These calculated values have been blurred a little, so none is exact

La on the Hf sublattice paired with an interstitial Cu atom at nearest-neighbour distance in monoclinic HfO2 (space group P21/c) was studied in approximate HSE06, where its ε(+1/0) − E_V equals 2.83 eV.